Estimates, from a fitted model

For each compound: ML-estimated atomic volume Ω [Å³]; ML-estimated bulk modulus [GPa]; ML-estimated thermal conductivity κ [W m⁻¹ K⁻¹]
CuGaFO2: 11.10 97 4.35
HoCo2Al2: 15.87 106 31.4
CsLaZr6GaCl18: 26.5 25.2 1.14
HfMnHg2: 18.84 106 15.2
monoclinic LiSm1.7Fe0.3RuO6 [P2_1/c, monoclinic]: 11.60 138 2.42
Pd3B0.9Si0.1: 12.66 196 34.8
Nd3P4Pd7: 17.16 128 10.1
Ag0.5Cu0.5AlO2: 10.70 184 7.5
B6C3Ge4Li13: 11.89 63 15.4
Bi2Nb2O7F2: 13.82 69 1.20
Al20V2Yb [Fd-3m]: 16.71 96 11.6
VSiTe9P2: 30.7 20.4 0.84
Mg2Mo2P3BrO15: 13.87 46.5 3.09
Ho2Ir2O6.44S0.56: 12.05 191 3.46
Cu3Rh: 12.30 165 62
Ca6P4PdI6: 30.1 26.7 0.72